## SrNiUSe3 (space group Cmcm, no. 63), V_Se[0], under selenium-rich conditions
ML-r2SCAN+rVV10 results
formation energy E_f: 3.84 eV